Surrogate-model predictions

formula & theory & remark & result \\
\hline
Pa-3 PtP2(110) on I4/m Ba2CaWO6(112) & ML-r²SCAN+rVV10 & - & work per unit area to separate the interface into two free surfaces 1.7 J/m2 \\
CsCl-type TiTc(100)/orthorhombic Ca$_2$Sn(001) junction & ML-r²SCAN+rVV10 & this method failed a lab check: work of separation & work per unit area to separate the interface into two free surfaces 2.37 J/m2 \\
P4/nmm SrHBr(001) on C2/m BaBiO3(10-1) & ML-r²SCAN+rVV10 & - & work per unit area to separate the interface into two free surfaces 0.67 J/m2 \\
cubic ScPd$_3$(100)/tetragonal SrMoO$_4$(001) junction & ML-r²SCAN+rVV10 & this method failed a lab check: work of separation & work per unit area to separate the interface into two free surfaces 1.42 J/m2 \\
Im-3m Cs(110) on P4/mmm PdHg(101) & ML-r²SCAN+rVV10 & - & work per unit area to separate the interface into two free surfaces 1 J/m2 \\
R-3m PdCoO2(01-12) on P21/m HfS3(001) & ML-r²SCAN+rVV10 & this method failed a lab check: work of separation & work per unit area to separate the interface into two free surfaces 0.54 J/m2 \\
body-centered cubic V(100)/cubic Ti$_2$C(110) junction & ML-r²SCAN+rVV10 & - & work per unit area to separate the interface into two free surfaces 4.85 J/m2 \\
Fd-3m TiW(110) [bcc (110)] on R-3m Ba3As2O8(01-12) & ML-r²SCAN+rVV10 & this method failed a lab check: work of separation & work per unit area to separate the interface into two free surfaces 1.27 J/m2 \\
Pnnm PtGe2(101) on P4/mmm CuAu(101) & ML-r²SCAN+rVV10 & - & work per unit area to separate the interface into two free surfaces 2.18 J/m2 \\
K(110) on YB-ended YB2(11−21) (aluminium diboride structure) & ML-r²SCAN+rVV10 & this method has passed no lab check, and failed one on pairs that react & reversible work per unit area to separate the interface into two free surfaces 0.87 J/m2 \\
cubic VN(100)/orthorhombic BiInO$_3$(100) junction & ML-r²SCAN+rVV10 & this method failed a lab check: work of separation & work per unit area to separate the interface into two free surfaces 1.29 J/m2 \\
Pm-3m HoMg(100) on Fd-3m ZrW2(100) & ML-r²SCAN+rVV10 & - & work per unit area to separate the interface into two free surfaces 3.72 J/m2 \\